ML estimates for known or invented materials (not calculations):

crystal	functional	γ_int [J/m²]
Mg on CdZnTe2(110)	ML-r2SCAN	-0.4
PtSn–Ge (111) interface	ML-r2SCAN	0.5
ScIr–diamond (111) interface	ML-r2SCAN	2.9
NbGa3 on AlGaAs2(001)	ML-r2SCAN	1.1